Please note that all values here are machine-learned estimates of the indicated method's results, not actual calculations or measurements. Some random noise has been added.

If you need the neutral-pair binding energy for W at an interstitial site and an interstitial Ru atom in adjacent positions in the SiGe, ordered as zinc blende (the real alloy is random) lattice, ML-predicted HSE06 gives about 1.11 eV.
The ML-predicted HSE06 functional places the binding energy (cost of moving the two defects far apart, all species neutral) for La at a site normally held by Ge and Ni at an interstitial site side by side in Ge at 1.89 eV.
ML-predicted HSE06 predicts the neutral binding energy (referenced to the two isolated neutral defects, positive if pairing is favoured) for H occupying one Si site adjacent to the Pd_Si substitutional defect in SiGe, ordered as zinc blende (the real alloy is random) to be 1.7 eV.
At the ML-predicted HSE06 level, the binding energy for the In-on-Ge substitution immediately neighbouring a single Hf atom replacing Ge in germanium (remark: all defects neutral) is 0.0 eV.
Within ML-predicted HSE06, the defect-pair binding energy for a complex of one Cu atom in an interstitial position and substitutional F at nearest-neighbour separation in Ge (remark: all defects neutral) comes to 2.4 eV.
The ML-predicted HSE06 value of the defect-pair binding energy for an interstitial Nb atom immediately neighbouring W substituting for Ge in Ge (Fd-3m) (remark: all defects neutral) is about 2.36 eV.
We consider the dopant-decorated vacancy AlSeV in Ge (remark: all defects neutral), for which the ML-predicted HSE06 total cluster binding energy is about 3.03 eV.
Q: What is the ML-predicted HSE06 pair dissociation energy (energy needed to split the neutral pair into isolated neutral defects) for SiGe containing Ga occupying one Si site and interstitial Li as nearest neighbours? A: 1.8 eV.
Within ML-predicted HSE06, the neutral-pair binding energy (positive when the pair is more stable than its separate neutral parts) for an interstitial F atom as a nearest neighbour of a substitutional W atom in Ge comes to 1.55 eV.
For the Al interstitial in the first coordination shell of Ag substituting for Si in silicon, ML-predicted HSE06 gives the pair binding energy (energy of the isolated neutral defects minus that of the neutral pair) as 2.3 eV.
The ML-predicted HSE06 result for the neutral-pair binding energy (positive when the pair is more stable than its separate neutral parts) of one Nb atom in an interstitial position paired with substitutional Cr on the Ge site at nearest-neighbour distance in Ge (Fd-3m) is 2.70 eV.
